Machine-learning estimates for materials that may not exist

* CuZn(110) on LiNbO3(11−20) (lithium niobate structure): ML-r2SCAN+rVV10 (remark: this method failed a lab check) work of adhesion (lesser of the work of separation and twice the metal surface energy) 0.7 J m⁻²
* In (101) on a MgCO$_{3}$ (10−14) substrate: ML-r2SCAN+rVV10 (remark: this method failed a lab check) work of adhesion (lesser of the work of separation and twice the metal surface energy) 0.31 J m⁻²
* Ag (001) on a Li$_{3}$PO$_{4}$ (010) substrate: ML-r2SCAN+rVV10 (remark: this method failed a lab check) work of adhesion (lesser of the work of separation and twice the metal surface energy) 0.49 J m⁻²
* Ag (001) on a KBr (001) substrate: ML-r2SCAN+rVV10 (remark: this method failed a lab check) work of adhesion (lesser of the work of separation and twice the metal surface energy) 0.38 J m⁻²
* Cu$_{3}$Au (111) on a TiSi (001) substrate: ML-r2SCAN+rVV10 (remark: this method failed a lab check) work of adhesion (lesser of the work of separation and twice the metal surface energy) 2.8 J m⁻²
* Ag (001) on a GaN (10−10) substrate: ML-r2SCAN+rVV10 (remark: this method failed a lab check) work of adhesion (lesser of the work of separation and twice the metal surface energy) 1.4 J m⁻²
* TiAl (101) on a TiC (110) substrate: ML-r2SCAN+rVV10 (remark: this method failed a lab check) work of adhesion (lesser of the work of separation and twice the metal surface energy) 4.2 J m⁻²
* Al(111) on LaScO3(010) (orthorhombic perovskite structure): ML-r2SCAN+rVV10 (remark: this method failed a lab check) work of adhesion (lesser of the work of separation and twice the metal surface energy) 1.4 J m⁻²
* Rh(001) on Ti-ended Ti2AlN(0001) (211 MAX structure): ML-r2SCAN+rVV10 (remark: this method failed a lab check) work of adhesion (lesser of the work of separation and twice the metal surface energy) 6 J m⁻²
* Sb (0001) on a KCl (110) substrate: ML-r2SCAN+rVV10 (remark: this method failed a lab check) work of adhesion (lesser of the work of separation and twice the metal surface energy) 0.21 J m⁻²
* Sb (0001) on a ReB$_{2}$ (11−20) substrate: ML-r2SCAN+rVV10 (remark: this method failed a lab check) work of adhesion (lesser of the work of separation and twice the metal surface energy) 0.6 J m⁻²
* Sn (100) on a MgWO$_{4}$ (010) substrate: ML-r2SCAN+rVV10 (remark: this method failed a lab check) work of adhesion (lesser of the work of separation and twice the metal surface energy) 0.37 J m⁻²
* Nb (110) on a WB (110) substrate: ML-r2SCAN+rVV10 (remark: this method failed a lab check) work of adhesion (lesser of the work of separation and twice the metal surface energy) 4.6 J m⁻²
* CuZn (110) on an IrO$_{2}$ (100) substrate: ML-r2SCAN+rVV10 (remark: this method failed a lab check) work of adhesion (lesser of the work of separation and twice the metal surface energy) 2.6 J m⁻²
* CuAu (101) on a BaO-terminated BaTiO$_{3}$ (001) substrate: ML-r2SCAN+rVV10 (remark: this method failed a lab check) work of adhesion (lesser of the work of separation and twice the metal surface energy) 0.6 J m⁻²
* TiAl (101) on a Sc$_{2}$Si$_{2}$O$_{7}$ (110) substrate: ML-r2SCAN+rVV10 (remark: this method failed a lab check) work of adhesion (lesser of the work of separation and twice the metal surface energy) 1.2 J m⁻²